Rough figures, taken from calculations and perturbed at random

monoclinic HfO2, Lu on Hf's site next to Zr on Hf's site by approximate HSE06 => Fermi-level-dependent binding energy at the conduction band's bottom -0.06 eV